Surrogate-model predictions

hexagonal La2O3 (P-3m1), Cd on La's site next to a vacancy of O
functional: ML-estimated hybrid DFT (HSE06)
remark: shallow levels aren't counted
(-3/-2) CTL above the VBM: 4.99 eV

β-Ga2O3 (C2/m), B on Ga's site next to interstitial O
functional: ML-hybrid DFT (HSE06)
binding energy of the complex (positive if bound) for neutral pair from neutral constituents: 0.78 eV

zinc-blende ZnSe, Cr hopping between interstitial positions, neutral
functional: surrogate DFT (r2SCAN)
migration barrier: 0.67 eV

zinc-blende ZnS (#216), Cl–Sn defect pair (ClS–SnZn)
functional: ML-estimated hybrid DFT (HSE06)
binding energy of the complex (positive if bound) for neutral pair from neutral constituents: 0.69 eV

4H-SiC, B–N defect pair (B_Si–N_i)
functional: ML-hybrid DFT (HSE06)
binding energy of the complex (positive if bound) for Fermi energy at the conduction band edge: 0.38 eV

Si2N2O (Cmc21), Cl on O's site next to W on Si's site
functional: ML-hybrid DFT (HSE06)
binding energy of the complex (positive if bound) for Fermi energy at mid-gap: 0.84 eV

alpha-Al2O3, C–O defect pair (C_O–O_i)
functional: estimated hybrid DFT (HSE06)
binding energy of the complex (positive if bound) for C_O[+6] + O_i[0] -> (C_O-O_i)[+6]: 2.26 eV

CuAu-I ordered In0.5Ga0.5As, Sc–Sn defect pair (ScIn–SnIn), ordered alloy
functional: ML-hybrid DFT (HSE06)
binding energy of the complex (positive if bound) for Fermi energy at the conduction band edge: -0.03 eV

monoclinic HfO2, F–K defect pair (F_O–K_i)
functional: estimated hybrid DFT (HSE06)
binding energy of the complex (positive if bound) for Fermi level at the host's own trapped hole's level: -0.14 eV

2H-MoS2 (P63/mmc), Sr on Mo's site next to interstitial H
functional: surrogate hybrid DFT (HSE06)
remark: shallow levels aren't counted
(0/+1) CTL above the VBM: 0.05 eV

wurtzite AlN (P63mc), As on N's site next to Fe on Al's site
functional: ML-estimated hybrid DFT (HSE06)
remark: shallow levels aren't counted
(0/+1) CTL above the VBM: 1.86 eV

α-SnO, In–Ti defect pair (InSn–TiSn)
functional: ML-hybrid DFT (HSE06)
binding energy of the complex (positive if bound) for Fermi energy at the conduction band edge: -0.01 eV

rutile (TiO2), C–Y defect pair (CO–YTi)
functional: estimated hybrid DFT (HSE06)
binding energy of the complex (positive if bound) for C_O[-1] + Y_Ti[-1] -> (C_O-Y_Ti)[-2]: -0.23 eV

h-BN (P63/mmc), As on N's site next to B on N's site
functional: estimated hybrid DFT (HSE06)
binding energy of the complex (positive if bound) for Fermi energy at the valence band edge: 1.63 eV

rutile SnO2, La–Mn defect pair (LaSn–MnSn)
functional: surrogate hybrid DFT (HSE06)
remark: shallow levels aren't counted
(+1/+2) CTL above the VBM: 0.36 eV

α-quartz SiO2, H hopping between interstitial positions, -1 charge state
functional: ML-DFT (r2SCAN)
migration barrier: 0.83 eV

diamond cubic Si (Fd-3m), vacancy of Si next to interstitial Co
functional: ML-estimated hybrid DFT (HSE06)
remark: shallow levels aren't counted
(-1/0) CTL above the VBM: 0.68 eV

YOF (R-3m), Be migration by the interstitial mechanism, rhombohedral, charge +2
functional: ML-DFT (r2SCAN)
migration barrier: 1.36 eV

zinc-blende ZnTe, As hopping between interstitial positions, -1 charge state
functional: ML-DFT (r2SCAN)
migration barrier: 0.67 eV

wurtzite ZnO (P63mc), Si on Zn's site next to Ti on Zn's site
functional: ML-estimated hybrid DFT (HSE06)
binding energy of the complex (positive if bound) for Si_Zn[+2] + Ti_Zn[+1] + e⁻ -> (Si_Zn-Ti_Zn)[+2]: -0.46 eV

ZB InP, Cu–Li defect pair (Cu_In–Li_i)
functional: surrogate hybrid DFT (HSE06)
binding energy of the complex (positive if bound) for Cu_In[-2] + Li_i[+1] -> (Cu_In-Li_i)[-1]: 0.93 eV

zircon (ZrSiO4), As–P defect pair (AsSi–PO)
functional: estimated hybrid DFT (HSE06)
binding energy of the complex (positive if bound) for Fermi energy at the valence band edge: -1.17 eV

zinc-blende GaAs (#216), Y–Fe defect pair (Y_Ga–Fe_i)
functional: estimated hybrid DFT (HSE06)
binding energy of the complex (positive if bound) for neutral pair from neutral constituents: 0.17 eV

cubic Y2O3 (Ia-3), Cd on Y's site next to Si on O's site
functional: estimated hybrid DFT (HSE06)
binding energy of the complex (positive if bound) for Cd_Y[-1] + Si_O[-2] -> (Cd_Y-Si_O)[-3]: 0.48 eV